Surrogate-model predictions for materials that may not exist

formula & symmetry & case & functional & remark & result \\
\hline
MgGa2 on ZnTe(110) & - & - & ML-r2SCAN with HSE06 band edges & this method failed a lab check & barrier height Φ$_{Bn}$ 1.0 eV \\
Y8CuPd2 & C2/m & - & ML-r2SCAN & - & incompressibility 56 GPa \\
Ga$_{24}$In$_{7}$SiN$_{32}$ & No. 215 & - & ML-r2SCAN & - & plasma frequency 2.4 eV \\
cesium tin telluride (Cs$_{2}$SnTe$_{4}$) & No. 62 & (201) surface plane & ML-r2SCAN+rVV10 & - & surface energy 0.3 J m⁻² \\